Rough figures, taken from calculations and perturbed at random.

Estimated binding energy (positive if they attract) (Fermi level at the conduction band's bottom) for In on Ga's site next to Mg on Ga's site in wurtzite GaN (P63mc) (approximate HSE06 hybrid DFT): about 0.1 eV.
Going by approximate r2SCAN meta-GGA, the migration barrier (in all three dimensions) for Sn diffusing interstitially in zinc blende GaP (charge state +2) should be 1.2 eV.
The short answer is that the approximate r2SCAN meta-GGA lowest energy found relative to the nearest pair (charge +1, 4.87 Å apart) for In on Hf's site next to a vacancy of O in monoclinic HfO2 (P21/c) is about 0.46 eV.
In this work, the segregation energy (from the interior of Si) for substitutional Se on Ge or Si sites at the Ge/Si(110) interface (sheet concentration of 1.59×10¹⁴ atoms/cm²) at the approximate r2SCAN meta-GGA level is -0.12 eV.
Checked the approximate r2SCAN+rVV10 unrelaxed work of separation for monolayer PtTe2 on As(01-12) and got 0.6 J/m².
We consider a S-on-O substitution paired with a Ga self-interstitial (S_O–Gaᵢ) in monoclinic Ga₂O₃ (remark: S_O–Ga_i(+3) may not be converged), for which the approximate HSE06 hybrid DFT metastable transition level below conduction band (+4/+3) is 3.8 eV.
The table lists the approximate r2SCAN meta-GGA vacancy formation energy for migration of the Ga_Ni–V_Ni pair in fcc Ni as about 1.68 eV.
Going by approximate r2SCAN+rVV10 with HSE06 band edges, the valence offset (film less substrate) for the orthorhombic SrBi₂Ta₂O₉ (110)/trigonal Ba₃MgNb₂O₉ (101̄2) heterointerface should be -0.47 eV.
Property: binding energy (positive if they attract) (C_O(+2) + Ta_Hf(+1) → C_O–Ta_Hf(+3)); system: a C-on-O substitution paired with a Ta-on-Hf substitution (CO–TaHf) in monoclinic HfO₂; approximate HSE06 hybrid DFT value: -0.24 eV.
For a system consisting of a Nb-on-Ti substitution paired with the Ti vacancy (NbTi–VTi) in anatase O₂Ti (No. 141), the approximate HSE06 hybrid DFT metastable transition level below conduction band (-2/-3) is about 2.6 eV.
Going by approximate HSE06 hybrid DFT, the migration barrier (in all three dimensions) for P diffusing interstitially in bixbyite In₂O₃ (charge state +5) (remark: r2SCAN's barrier changed by -0.57 eV from the smaller supercell to the larger, so it may not be converged in the cell's size) should be 1.5 eV.
The approximate HSE06 hybrid DFT functional places the migration barrier (along [0 0 1]) for He diffusing interstitially in wurtzite BeO (charge state 0) at 2.01 eV.
Checked the approximate r2SCAN meta-GGA transition level above valence band (-1/-2) for a B-on-Si substitution paired with a Be-on-Si substitution (BSi–BeSi) in 4H-CSi and got about 0.91 eV.
With approximate r2SCAN meta-GGA, the segregation energy (from the interior of Si0.75Ge0.25) for Pb_Ge or Pb_Si at the interface between Si and the Si₀.₇₅Ge₀.₂₅(001) substrate (sheet concentration of 0.83×10¹⁴ atoms/cm²) (remark: the alloy is an ordered stand-in) is 0.02 eV.
With approximate r2SCAN meta-GGA, the upper bound on the migration barrier (in all three dimensions) for Sb migration by the vacancy mechanism in SiC (P63mc, 4H, on Si's site, paired with a vacancy of Si, charge -2, unpaired electrons: 1) is 3.26 eV.
This section concerns 4H SiC(11-20) on I-43d Bi4Ge3O12(100), whose work of separation in approximate r2SCAN+rVV10 is 2.15 J/m².
According to approximate HSE06 hybrid DFT, the binding energy (positive if they attract) (between neutral defects) for Sn on Si's site next to interstitial K in alpha-quartz SiO2 (P3221) (remark: the host may rearrange around Sn_Si–K_i(0)) equals 2.88 eV.
Checked the approximate r2SCAN meta-GGA energy relative to the main interface site (in place of Ga, in the interior of GaN) for a substitutional B impurity (Al or Ga site) at the AlN/GaN(0001) interface (sheet concentration of 2.85×10¹⁴ atoms/cm²) and got about 0.05 eV.
